A fitted model's guesses (not first-principles results):

crystal & symmetry & functional & result \\
\hline
BaGa2O4 & Cmcm & ML-r2SCAN meta-GGA & elastic constant (C11) 240 GPa \\
Al8Co15Cu2Rh15 & P4/mmm & ML-r2SCAN meta-GGA & highest plasma frequency 4.5 eV \\